# Properties predicted by machine learning for known or invented materials (not simulated directly)

tetragonal Mg₅Pt₄Ag [P4/mmm, #123] was studied in ML-r2SCAN meta-GGA, where its enthalpy of formation equals -0.76 eV per atom.

Within ML-r2SCAN+rVV10, monoclinic Dy₅Zr₂B₂Se₆ [C2/m, #12] is found to have an enthalpy of formation of -1.69 eV per atom.

ZrB10Co5Be32 [F-43m] was studied in ML-r2SCAN meta-GGA, where its enthalpy of formation equals -0.32 eV per atom.

Within ML-r2SCAN meta-GGA, orthorhombic Sr₂Pb₄S₅ [Cmc2₁, #36] is found to have an enthalpy of formation of -1.21 eV per atom.

Within ML-r2SCAN+rVV10, triclinic Cd₄GeSi₃SbAs₇ [P1, #1] is found to have an enthalpy of formation of -0.13 eV per atom.

Within ML-HSE06+D3, LiCaCuS2 [F-43m] is found to have an enthalpy of formation of -1.44 eV per atom.

Ca2Au3Ga2 [C2/m] was studied in ML-r2SCAN meta-GGA, where its enthalpy of formation equals -0.64 eV per atom.

Within ML-r2SCAN meta-GGA, BaTi2Nb3Al3Cu2 [P-6m2] is found to have an enthalpy of formation of -0.18 eV per atom.